Surrogate-model predictions for real and hypothetical materials

fcc Rh, dilute limit of V doping
functional: ML-r2SCAN meta-GGA
heat of solution with respect to the pure elemental solute: -1.73 eV

Al(111) on MoC(10−10) (tungsten carbide structure)
functional: ML-r2SCAN+rVV10
remark: this method failed a lab check
work of separation W_sep: 3.57 J/m²